| Crystal | Space group | System | Method | Remark | Result |
|---|---|---|---|---|---|
| Ba4MgSi2N6 | Fddd, No. 70 | P-for-Si substitution (PSi), under the most favorable growth conditions for the defect | ML-r2SCAN with HSE06 band edges | further charges may be stable | formation energy with Fermi level in mid gap -0.38 eV |
| ZnSnO3 (zinc metastannate) | R3c, No. 161 | As at an interstitial site (As_i) | an ML model of the study of a defect (r2SCAN, against HSE06's band edges) | further charges may be stable | defect's formation energy in mid-gap, under the growth that favours it -0.40 eV |
| CdTe (cadmium telluride) | F-43m, No. 216 | As-for-Te substitution (AsTe), under the most favorable growth conditions for the defect | ML-r2SCAN+rVV10 with HSE06 band edges | further charges may be stable | formation energy with Fermi level in mid gap 0.45 eV |
| ZrSnS3 | Pnma, No. 62 | H at an interstitial site (H_i), under the most favorable growth conditions for the defect | ML-r2SCAN+rVV10 with HSE06 band edges | further charges may be stable | formation energy with Fermi level in mid gap 1.05 eV |
| CsTmS2 | R-3m, No. 166 | Ag-for-S substitution (AgS), under the most favorable growth conditions for the defect | ML-r2SCAN+rVV10 with HSE06 band edges | further charges may be stable | formation energy with Fermi level in mid gap 1.91 eV |
| SrSiN2 | P21/c | Li on Sr's site, in the growth that favours it most | ML-r2SCAN with HSE06 band edges | further charges may be stable | formation energy with Fermi level in mid gap 0.90 eV |
| RbHgTeI | Pmma | interstitial H | an ML model of the study of a defect (r2SCAN, against HSE06's band edges) | further charges may be stable | defect's formation energy in mid-gap, under the growth that favours it 1.73 eV |
| Cu2ZnSiS4 | I-4 | interstitial H | an ML model of the study of a defect (r2SCAN, against HSE06's band edges) | further charges may be stable | defect's formation energy in mid-gap, under the growth that favours it 2.01 eV |
| La2Ta3O8S2 | Pnnm, No. 58 | N-for-O substitution (NO), under the most favorable growth conditions for the defect | ML-r2SCAN with HSE06 band edges | further charges may be stable | formation energy with Fermi level in mid gap 0.18 eV |
| LaCdB5O10 | P2_1/c, No. 14 | La antisite on the B site (LaB), under the most favorable growth conditions for the defect | ML-r2SCAN with HSE06 band edges | further charges may be stable | formation energy with Fermi level in mid gap 3.61 eV |
| AlP (aluminum phosphide) | F-43m, No. 216 | Ca at an interstitial site (Ca_i) | an ML model of the study of a defect (r2SCAN, against HSE06's band edges) | further charges may be stable | defect's formation energy in mid-gap, under the growth that favours it 2.71 eV |
| Mg3ZnO4 | Pm-3m, No. 221 | In-for-Zn substitution (InZn), under the most favorable growth conditions for the defect | ML-r2SCAN with HSE06 band edges | further charges may be stable | formation energy with Fermi level in mid gap 0.60 eV |